According to ML-r2SCAN+rVV10, rock-salt MgO(100) covered by hexagonal LaZn5(0001) (remark: this method failed a lab check) has a work of separation of 0.72 J/m².